Output of a DFT surrogate for materials that may not exist (not first-principles results)

Crystal, Functional, Remark, Predicted Eg (Tauc) [eV]
amorphous Fe oxynitride with 17% N, ML-r2SCAN with HSE06's shift, a learned potential made the glass; this method failed a lab check, 3.34
glassy Mg₀.₆₉Nb₀.₃₁O₁.₁₅₈N₀.₂₀₄, ML-r2SCAN with HSE06's shift, a learned potential made the glass; this method failed a lab check, 3.94
glassy Sr₂₇S₇₃, ML-r2SCAN with HSE06's shift, a learned potential made the glass; this method failed a lab check, 2.68
glassy Si₀.₆₁Y₀.₂₃Nb₀.₁₆O₁.₀₂₄N₀.₆₂₇, ML-r2SCAN with HSE06's shift, a learned potential made the glass; this method failed a lab check, 3.60
glassy Ge₃₇Si₈Se₅₅, ML-r2SCAN with HSE06's shift, a learned potential made the glass; this method failed a lab check, 1.19
glassy 49.3Bi₂O₃-50.7BaO (mol%), ML-r2SCAN with HSE06's shift, a learned potential made the glass; this method failed a lab check, 3.03
glassy 55HfO₂-45GeO₂ (mol%), ML-r2SCAN with HSE06's shift, a learned potential made the glass; this method failed a lab check, 5.12
glassy 28.2Al₂O₃-35.9HfO₂-35.9ZrO₂ (mol%), ML-r2SCAN with HSE06's shift, a learned potential made the glass; this method failed a lab check, 5.44
glassy Mg₃₂Sn₂₆S₁₉Te₂₃, ML-r2SCAN with HSE06's shift, a learned potential made the glass; this method failed a lab check, 1.28
glassy Ge₃₆Sn₂₄Ga₁₄Te₂₆, ML-r2SCAN with HSE06's shift, a learned potential made the glass; this method failed a lab check, 0.29
glassy Te₁₇As₂₀S₂₄Se₃₉, ML-r2SCAN with HSE06's shift, a learned potential made the glass; this method failed a lab check, 1.26
amorphous Mg41Si32La27 oxide, ML-r2SCAN with HSE06's shift, a learned potential made the glass; this method failed a lab check, 6.12